The numbers that follow are not calculations or measurements: all are machine-learned estimates of what the specified method would give. Some random noise has been added.

When BeAl₂O₄(100) (olivine structure) covered first with an amount of hydrogen equivalent to 0.82 ML and then with Pd(111) (remark: this method failed a lab check: a work of adhesion's change between two substrates) is treated with estimated r²SCAN+rVV10, the impurity-modified work of separation is 1.5 J m-2.
We report the estimated HSE06 E_b (energy released on pairing) for neutral pair from neutral constituents for Hf on Ge's site next to O on Ge's site in diamond-cubic Ge (Fd-3m) as 3.5 eV.
What does estimated HSE06 give for the E$_{bind}$ (neutral defects, positive means attraction) of a La$_{Ge}$-Au$_{i}$ pair in germanium? 2.45 eV.
According to estimated r²SCAN, the dopant segregation energy for the molybdenum interstitial at the interface that Ge(001) forms with PdGe (remark: an idealized interface) equals about -2.4 eV.
